Approximate values from a learned model (not first-principles results).

ML-r2SCAN with HSE06's shift predicts that amorphous Si26Ge14Se60 (remark: a learned potential made the glass; this method failed a lab check) has a predicted Eg (Tauc) of 1.92 eV.